README: all listed values are machine-learned estimates of what the stated method would give and should not be cited as calculations or measurements. Some random noise has been added.

The ML-HSE06 prediction for the pair stabilization energy (energy saved by combining two neutral defects into a neutral complex) of an interstitial Hf atom immediately neighbouring the Bi-on-Ti substitution in tetragonal SrTiO3 is 1.42 eV.
The table lists the ML-HSE06 neutral-state binding energy for the nearest-neighbour pair of vanadium occupying one Y site and interstitial Zn in bixbyite Y2O3 as about 1.7 eV.
For a system consisting of Au(111) deposited over 5.6 atoms of Cl per square nanometre on Mo-ended A15-type Mo3Si(001) (remark: not checked against measurements), the ML-r2SCAN separation energy per unit area (after relaxation, impurity kept on the side that minimizes the energy) is 0.41 J/m2.
The ML-r2SCAN segregation energy (energy change on moving the dopant from inside the semiconductor to its most stable interface site) for substitutional Sn on the Si site at an interface site in the VSi2/Si(110) stack (remark: an idealized interface) is -0.36 eV.
